Estimated by a model fitted to DFT

Q: What does ML-estimated r2SCAN+rVV10 give for indium tantalate (010) deposited on lithium zinc nitride (110)?
A: The work of separation is 1.5 J/m².

Task: estimate the ML-estimated r2SCAN+rVV10 result for antimony (0001) deposited on Bi2Al4O9 (010) (remark: this method failed a lab check: work of separation).
Answer: work of separation 0.2 J/m²

Task: estimate the ML-estimated r2SCAN+rVV10 result for Cmcm NbB(010) on P21/m Ta2Se3(10-1).
Answer: work of separation 2.3 J/m²

Task: estimate the ML-estimated r2SCAN+rVV10 result for copper (111) deposited on manganese dioxide (110) (remark: this method failed a lab check: work of separation).
Answer: work of separation 1.8 J/m²

Q: What does ML-estimated r2SCAN+rVV10 give for molybdenum diphosphide (021) deposited on Ti2GaC (10-10)?
A: The work of separation is 1.9 J/m².

Task: estimate the ML-estimated r2SCAN+rVV10 result for FeNi3 (111) deposited on rhombohedral molybdenum disulfide (0001) (remark: this method failed a lab check: work of separation).
Answer: work of separation 1.4 J/m²

Q: What does ML-estimated r2SCAN+rVV10 give for aluminum antimonide (110) deposited on RbNdSe2 (10-14)?
A: The work of separation is 0.5 J/m².

Q: What does ML-estimated r2SCAN+rVV10 give for Mo3Te4 (01-12) deposited on tantalum nitride (10-10) [P-62m]?
A: The work of separation is 1.7 J/m².

Q: What does ML-estimated r2SCAN+rVV10 give for protactinium oxytribromide (10-1) deposited on terbium nitride (100)?
A: The work of separation is 0.4 J/m².

Q: What does ML-estimated r2SCAN+rVV10 give for BaAg2 (011) deposited on α-W (110)?
A: The work of separation is 2.1 J/m².

Task: estimate the ML-estimated r2SCAN+rVV10 result for Zr2InN (0001) deposited on Ti4O5 (101).
Answer: work of separation 3.1 J/m²

Q: What does ML-estimated r2SCAN+rVV10 give for zirconium disilicide (010) deposited on nickel diantimonide (010)?
A: The work of separation is 2.2 J/m².

Q: What does ML-estimated r2SCAN+rVV10 give for Rb2CaH4 (001) deposited on PtGeSe (010)?
A: The work of separation is 0.3 J/m².

Task: estimate the ML-estimated r2SCAN+rVV10 result for cadmium telluride (111)B deposited on indium antimonide (111)A.
Answer: work of separation 1.1 J/m²

Task: estimate the ML-estimated r2SCAN+rVV10 result for barium sulfide (100) deposited on BaMg2As2 (10-11).
Answer: work of separation 0.8 J/m²

Q: What does ML-estimated r2SCAN+rVV10 give for an aluminum (001) coating on zirconia (001) (baddeleyite structure) (remark: this method failed a lab check: a work of adhesion's change between two substrates)?
A: The work of separation is 1.3 J/m².

Q: What does ML-estimated r2SCAN+rVV10 give for Ca2PI (10-14) deposited on ZrCoBi (110)?
A: The work of separation is 1 J/m².

Task: estimate the ML-estimated r2SCAN+rVV10 result for silver (111) deposited on thallium antimony telluride (0001) (remark: this method failed a lab check: work of separation).
Answer: work of separation 0.6 J/m²

Q: What does ML-estimated r2SCAN+rVV10 give for strontium sulfide (100) deposited on CuRhO2 (01-12)?
A: The work of separation is 1.1 J/m².

Task: estimate the ML-estimated r2SCAN+rVV10 result for copper tantalum telluride (100) deposited on scandium fluoride (110).
Answer: work of separation 0.3 J/m²

Q: What does ML-estimated r2SCAN+rVV10 give for CZTSe (100) deposited on zinc chromite (100)?
A: The work of separation is 1.7 J/m².

Q: What does ML-estimated r2SCAN+rVV10 give for Fd-3m MgCu2(110) on Cmcm YGe(010)?
A: The work of separation is 2.5 J/m².

Q: What does ML-estimated r2SCAN+rVV10 give for a lithium (110) coating on Ti-terminated lead titanate (100) (tetragonal perovskite type) (remark: this method failed a lab check: a work of adhesion's change between two substrates)?
A: The work of separation is 2 J/m².

Task: estimate the ML-estimated r2SCAN+rVV10 result for Pt3Ge (101) deposited on Pd3Te2 (010).
Answer: work of separation 2.2 J/m²

Task: estimate the ML-estimated r2SCAN+rVV10 result for P6222 TaGe2(10-10) on Fm-3m Co2MnSi(110).
Answer: work of separation 3.3 J/m²

Task: estimate the ML-estimated r2SCAN+rVV10 result for Pnma ThSe2(001) on P63/mmc BaAgP(0001).
Answer: work of separation 1.1 J/m²

Task: estimate the ML-estimated r2SCAN+rVV10 result for Cmce BaB2Se6(001) on Fddd Sc2Se3(001).
Answer: work of separation 0.5 J/m²

Task: estimate the ML-estimated r2SCAN+rVV10 result for vanadium aluminum carbide (0001) deposited on molybdenum mononitride (11-20).
Answer: work of separation 5.2 J/m²

Q: What does ML-estimated r2SCAN+rVV10 give for Zr2Se (100) deposited on Bi2GeTe4 (0001) (remark: this method failed a lab check: work of separation)?
A: The work of separation is 1.3 J/m².

Q: What does ML-estimated r2SCAN+rVV10 give for ditantalum silicide (112) deposited on dysprosium chloride (010) (remark: this method failed a lab check: work of separation)?
A: The work of separation is 1 J/m².

Task: estimate the ML-estimated r2SCAN+rVV10 result for Mn3Ga (001) deposited on trichromium silicide (110).
Answer: work of separation 4.8 J/m²

Q: What does ML-estimated r2SCAN+rVV10 give for platinum monogermanide (001) deposited on orthorhombic perovskite barium titanate (100) (remark: this method failed a lab check: work of separation)?
A: The work of separation is 1.2 J/m².